Machine-learning estimates for possibly hypothetical materials (not simulated directly).

Task: estimate the ML-r2SCAN+rVV10 result for the (211) surface of BiI3PbTe (space group P-4m2).
Answer: surface energy per unit area 0.24 J m-2

Task: estimate the ML-r²SCAN result for the (230) surface of As3In3SeZn (space group Pmn21).
Answer: surface energy per unit area 0.49 J m-2